Rough figures, taken from calculations and perturbed at random.

This section concerns a defect pair of germanium incorporated on the silicon sublattice and sulfur incorporated on the oxygen sublattice (GeSi–SO) in alpha-quartz SiO2, whose binding energy E_b for Ge_Si^{0} + S_O^{1+} ⇌ (Ge_Si-S_O)^{1+} (positive if bound) in approximate r2SCAN meta-GGA is 0.69 eV.
The approximate HSE06 hybrid DFT prediction for the metastable (2+/1+) charge transition level below the CBM of O vacancy in alpha-quartz SiO2 (P3221) is 4.74 eV.
Here the hole barrier from BaSnO3 into Sr0.5Pb0.5TiO3 for the BaSnO3/SrxPb1−xTiO3 (x = 0.5) interface grown on NdScO3(001) is given by approximate dielectric-dependent hybrid with spin–orbit coupling as -1.67 eV.
The short answer is that the approximate r2SCAN meta-GGA dopant segregation energy (interface minus Si bulk) for substitutional Pb on Ge or Si sites at the Ge/Si(110) interface (areal density 0.8 × 10¹⁴ cm⁻²) is 0.01 eV.
The segregation energy per defect that approximate r2SCAN meta-GGA assigns to a Σ3 (110) twist grain boundary in Cu with a vacancy at the tight site is -1.11 eV.
For a defect pair of fluorine incorporated on the oxygen sublattice and yttrium incorporated on the zirconium sublattice (FO–YZr) in zircon-type ZrSiO4, the approximate r2SCAN meta-GGA lowest total energy found for defects 4.37 Å apart minus that of the nearest pair in the 0 charge state is 0.31 eV.
Approximate r²SCAN+rVV10 with HSE06 band edges | Mo0.75W0.25Se2 on WSTe (remark: this method failed a lab check: barrier for holes) | hole barrier from WSTe into Mo0.75W0.25Se2 | about 0.46 eV
The approximate HSE06 hybrid DFT data give the binding energy E_b for neutral defects (positive if bound) for Hf on Y's site next to interstitial H in cubic Y2O3 (Ia-3) as about 2.70 eV.
What does approximate r²SCAN with hybrid band edges give for the valence band discontinuity (barrier for holes) of amorphous Y0.7Ca0.3O1.35 on GaN (remark: a learned potential made the glass)? 1.0 eV.
What does approximate HSE06 hybrid DFT give for the metastable (1+/0) charge transition level below the CBM of a defect pair of zirconium incorporated on the aluminum sublattice and the hydrogen interstitial (Zr_Al–H_i) in wurtzite AlN (P63mc, hexagonal)? about 3.94 eV.
Within the approximate r²SCAN (VASP, relaxed) approximation, the change in electron Schottky barrier height for S_Si on the film side of the a-Ti0.50(Si,Ge)0.50/Si0.5Ge0.5 contact (wide sample 3, site 23, neighbors: 7 Ti + 1 Ge + 1 Si) takes the value -0.06 eV.
For Pd solute in hcp Co at 800 K, the approximate r2SCAN meta-GGA minimum segregation energy is about -0.03 eV.
Next is Sc incorporated on Al or Ga sites at the AlN/GaN(0001) heterojunction interface (areal density 2.85 × 10¹⁴ cm⁻²), where approximate HSE06 hybrid DFT puts the E(solute at interface) − E(solute in bulk AlN) at about 0.1 eV.
For H as an interstitial at the interface of Si on Si0.75Ge0.25(001) (1.66×10¹⁴ per cm²) (remark: the alloy is an ordered stand-in), the E(solute at interface) − E(solute in bulk Si0.75Ge0.25) expected from approximate HSE06 hybrid DFT is about -0.1 eV.
Next is 1L-SnS/ZrSiSe, where approximate r²SCAN+rVV10 puts the work of separation without relaxation at about 0.29 J m⁻².
Note that the approximate r2SCAN meta-GGA segregation energy per defect for the O-doped Σ13(510) Mo grain boundary (interstitial positions 1 and 2 both occupied) is about -2.2 eV.
